Machine-learning estimates for known or invented materials (not calculations)

O impurity in Cu at T = 650 K
functional: ML-DFT (r2SCAN)
intergranular segregation free energy: -0.83 eV

Cl impurity in Mo at T = 400 K
functional: ML-DFT (r2SCAN)
intergranular segregation free energy: -2.27 eV

Al impurity in Mo at T = 500 K
functional: ML-DFT (r2SCAN)
intergranular segregation free energy: -0.25 eV

Hg impurity in Ag at T = 600 K
functional: ML-DFT (r2SCAN)
intergranular segregation free energy: -0.13 eV

P impurity in Rh at T = 400 K
functional: ML-DFT (r2SCAN)
intergranular segregation free energy: -1.52 eV

Ti impurity in Ta at T = 700 K
functional: ML-DFT (r2SCAN)
intergranular segregation free energy: -0.40 eV

Mg impurity in Ag at T = 750 K
functional: ML-DFT (r2SCAN)
intergranular segregation free energy: -0.13 eV

Ca impurity in Al at T = 700 K
functional: ML-DFT (r2SCAN)
intergranular segregation free energy: -1.07 eV